Machine-learning estimates for materials that may not exist (not first-principles results):

ML-HSE06 hybrid DFT run on SrMgSn₄O₁₀ (101̄1) [R3̄m], from the bulk band edges finished: ionization potential = 7.88 eV
ML-r2SCAN+U run on Zn₂Co₆NiO₁₂ [Imma] finished: bulk modulus = 217 GPa
ML-r2SCAN meta-GGA run on PtSn₃O₈ [P2₁2₁2] finished: estimated band gap = 1.45 eV
ML-r2SCAN meta-GGA run on Y₂SiS [R3̄m], point defect Va_{S}⁰, in the sulfur-rich limit finished: formation energy = 5.10 eV
an ML model of the study of adsorption in HSE06 (starting from r2SCAN's structures) run on Y6GeSe5 [C2/m], (101) surface finished: adsorption energy of F by HSE06 = -2.19 eV
ML-r2SCAN+rVV10 run on Bi₂Ga₄O₈(O₂) [P2₁2₁2] finished: hole mass = 7.4 m_e
ML-r2SCAN meta-GGA run on crystalline Zr₃TaN₄/a-HfO₂ stack, with 2 interfacial O atoms per nm² (remark: a learned potential made the glass) finished: unrelaxed work of separation = 3.87 J/m²
ML-r2SCAN+rVV10 run on amorphous strontium phosphorus oxynitride (P/(Sr+P) = 0.13, N/(N+O) = 0.18) (remark: a learned potential made the glass) finished: density = 4.37 g/cm³